# Approximate values from a learned model (not simulated directly)

Formula & Space group & Method & Remark & Result \\
\hline
junction between PbSnO$_{3}$ and BaZr$_{x}$Ti$_{1-x}$O$_{3}$ (x = 0.25), pseudomorphic on BaHf$_{0.75}$Ge$_{0.25}$O$_{3}$(001) & - & an ML model of a dielectric-dependent hybrid with spin–orbit coupling & this method failed a lab check & valence-band offset (PbSnO$_{3}$ minus BaZr$_{0.25}$Ti$_{0.75}$O$_{3}$) 0.3 eV \\
BaGa$_{2}$O$_{4}$ & Cmcm & ML-r²SCAN & - & ε$_{inf}$ 3.8 \\
CuNb2CS2 & P3m1 & ML-GGA-PBEsol & - & resistivity ρ at 300 K 63 μΩ-cm \\
film of RbHoO$_{2}$(10$\bar{1}$4) on ZnF$_{2}$(100) & - & ML-r2SCAN+rVV10 with HSE06 band edges & 4f levels left out & valence-band offset (RbHoO$_{2}$ minus ZnF$_{2}$) 3.2 eV \\